Output of a DFT surrogate for real and hypothetical materials (not simulated directly)

At the ML-DFT (r2SCAN) level, Rb₂TiP₄O₁₃ (P-1, triclinic) shows a linear pressure coefficient of Eg of 50 meV/GPa.
At the ML-r2SCAN+U+rVV10 level, Cu₉SnSO₁₇ (P1, triclinic) shows a linear pressure coefficient of Eg of -4 meV/GPa.
At the ML-r2SCAN+rVV10 level, K₂CuH₄ (Cmce, orthorhombic) shows a linear pressure coefficient of Eg of -22 meV/GPa.
According to ML-r2SCAN+U, LiFeSb₃O₉ (Pnma, orthorhombic) has a linear pressure coefficient of Eg of 17 meV/GPa.
According to ML-DFT (r2SCAN), BeAlSi₃GeAs₃ (R3m, rhombohedral) has a linear pressure coefficient of Eg of -17 meV/GPa.
According to ML-DFT (r2SCAN), In4Sc6O15 (R3) has a linear pressure coefficient of Eg of 33 meV/GPa.
According to ML-r2SCAN+U+rVV10, FeSnO₂F₂ (Pmm2, orthorhombic) has a linear pressure coefficient of Eg of 8 meV/GPa.
At the ML-r2SCAN+U level, MgFePt4O10 (Amm2) shows a linear pressure coefficient of Eg of 9 meV/GPa.
At the ML-r2SCAN+rVV10 level, Ho₂CrS₄ (Pca2₁, orthorhombic) (remark: 4f levels left out) shows a linear pressure coefficient of Eg of -58 meV/GPa.
According to ML-r2SCAN+rVV10, Sb4PbO3F16 (R-3m) has a linear pressure coefficient of Eg of -27 meV/GPa.
According to ML-DFT (r2SCAN), Li₆Zr₆HCl₁₈ (P1, triclinic) has a linear pressure coefficient of Eg of -15 meV/GPa.
According to ML-DFT (r2SCAN), InRhTeO₆ (P-31c, trigonal) has a linear pressure coefficient of Eg of 43 meV/GPa.